The ML-estimated volume per atom of Na2PtF6 is generally given as 13.3 Å³.
The ML-estimated volume per atom of NbMn1.92Zn0.08 is generally given as 13.5 Å³.
The ML-estimated volume per atom of Nb$_2$NiSr$_3$O$_9$ is generally given as 12.6 Å³.
The ML-estimated volume per atom of Nb$_2$H$_5$C$_3$N$_2$O$_2$F$_5$ is generally given as 10.6 Å³.
The ML-estimated volume per atom of Na3LaZn11H5Pd is generally given as 14.6 Å³.
The ML-estimated volume per atom of H$_9$Pb$_2$Cu$_{0.16}$C$_{3.84}$Br$_2$NO$_2$ is generally given as 13.8 Å³.
The ML-estimated volume per atom of Rb3AsSe3 (P213) is generally given as 36 Å³.
The ML-estimated volume per atom of Ni$_{0.05}$Cd$_{41}$Ir$_{7.95}$ (R-3) is generally given as 21 Å³.
The ML-estimated volume per atom of Ag$_3$Cd$_5$P$_7$ is generally given as 20 Å³.
The ML-estimated volume per atom of InSmGe is generally given as 23 Å³.
The ML-estimated volume per atom of MnCdEr$_4$ is generally given as 25 Å³.
The ML-estimated volume per atom of BPd$_2$Pt is generally given as 12.6 Å³.